Estimated by a model fitted to DFT

- Zr₃AlN(021) [Cmcm] on platinum manganese (110) [P4/mmm]: estimated r²SCAN+rVV10 work of separation 3.7 J/m2
- magnesium(0001) [P6₃/mmc] on molybdenum ditelluride (001) [P2₁/m]: estimated r²SCAN+rVV10 work of separation 0.6 J/m2
- tantalum hemicarbide (0001) [P3̄m1] on SrAg₅(0001) [P6/mmm]: estimated r²SCAN+rVV10 work of separation 3.1 J/m2
- ScPdSb(110) [F4̄3m] on Ca₄Sb₂O(001) [I4/mmm]: estimated r²SCAN+rVV10 work of separation 0.9 J/m2
- zinc monoantimonide (010) [Pbca] on AgLaOS(102) [P4/nmm]: estimated r²SCAN+rVV10 work of separation 0.7 J/m2
- P63/mcm Sc5Ge3(0001) on P4/nmm LaOF(101): estimated r²SCAN+rVV10 (remark: this method failed a lab check: work of separation) work of separation 1.3 J/m2
- Pm-3m HfIr3(100) on Pnma TlAgTe(100): estimated r²SCAN+rVV10 (remark: this method failed a lab check: work of separation) work of separation 2.2 J/m2
- dimolybdenum carbide (101) [Pbcn] on platinum ditelluride (0001) [P3̄m1]: estimated r²SCAN+rVV10 work of separation 2.1 J/m2
- R-3m PtCoO2(0001) on Fm-3m Ir(111): estimated r²SCAN+rVV10 work of separation 6 J/m2
- aluminum tetraoxycarbide (110) [Cmc2₁] on lanthanum oxide (0001) [P3̄m1]: estimated r²SCAN+rVV10 work of separation 1.5 J/m2
- YGe(010) [Cmcm] on carbon(0001) [P6₃/mmc]: estimated r²SCAN+rVV10 work of separation 0.7 J/m2
- Pt₃Si(111̄) [C2/m] on TaIr₃(111) [Pm3̄m]: estimated r²SCAN+rVV10 work of separation 4.8 J/m2
- tantalum arsenide (001) [I4₁md] on titanium(101̄0) [P6₃/mmc]: estimated r²SCAN+rVV10 work of separation 4.9 J/m2
- Hf₃AlN(021) [Cmcm] on ditantalum nitride (101̄0) [P3̄1m]: estimated r²SCAN+rVV10 work of separation 4 J/m2
- tungsten(110) [Im3̄m] on AgScSe₂(0001) [P3̄m1]: estimated r²SCAN+rVV10 (remark: this method failed a lab check: work of separation) work of separation 1.5 J/m2
- cadmium sulfide (100) [F4̄3m] on LiRhO₂(101̄4) [R3̄m]: estimated r²SCAN+rVV10 work of separation 1.1 J/m2
- Im-3m W(111) on P63/mmc ZrNi3(10-10): estimated r²SCAN+rVV10 work of separation 4.6 J/m2
- Pm-3m ZrRu(110) on Pnma LaAsTe(001): estimated r²SCAN+rVV10 (remark: this method failed a lab check: work of separation) work of separation 1.8 J/m2
- tungsten disilicide (110) [I4/mmm] on PaIr₃(111) [Pm3̄m]: estimated r²SCAN+rVV10 work of separation 4.1 J/m2
- cobalt digermanide (111) [Cmce] on chrome carbide (001) [Pnma]: estimated r²SCAN+rVV10 work of separation 3.6 J/m2
- Cmcm TiSi2(010) on C2/m ZnV2O6(10-1): estimated r²SCAN+rVV10 (remark: this method failed a lab check: work of separation) work of separation 2.1 J/m2
- P4/mmm MnPd(001) on Pm-3m SrMg(110): estimated r²SCAN+rVV10 work of separation 2.3 J/m2
- Ba₂Nb₅O₉(001) [P4/mmm] on titanium(101̄0) [P6₃/mmc]: estimated r²SCAN+rVV10 work of separation 3.1 J/m2
- barium stannate (100) [Pm3̄m] on DyNiSb(100) [F4̄3m]: estimated r²SCAN+rVV10 work of separation 2.2 J/m2